# Neural-network predictions for real and hypothetical materials (not calculations)

| Formula | Space group | Theory | Permittivity at 633 nm (ε1) |
|---|---|---|---|
| HfRu4In3 intermetallic | I4/mmm | ML-r²SCAN | 8.1 |
| zirconium aluminum germanide (Zr2AlGe) | P21/m | ML-r²SCAN | 5.2 |
| Pd2Cu3Zn | P4/mmm | ML-r²SCAN | -10.9 |
| tantalum cobalt palladium carbide (TaCo2PdC) | P4/mmm | ML-r²SCAN | 10.5 |
| Mg2ScRh2 intermetallic | Cmmm | ML-r²SCAN | -7.2 |
| Ba6BeGa10Fe6Ni12Sb3 | P-4m2 | ML-r²SCAN | -3.3 |
| lanthanum iridium indium arsenide (La2Ir3InAs4) | P-4m2 | ML-r²SCAN | 4.5 |
| In3Ni6Mo3Ir19 intermetallic | P6/mmm | ML-r²SCAN | -10.5 |
| ordered Y3Zr0.5Ti0.5As4 | P-1 | ML-r²SCAN | 8.7 |
| Ti3GaTe21Pt3 | I4/mmm | ML-r²SCAN | -0.8 |
| ZrNiTeSn | F-43m | ML-r²SCAN | 8.8 |
| Y5Zn3 intermetallic | P4/ncc | ML-r²SCAN | -3.7 |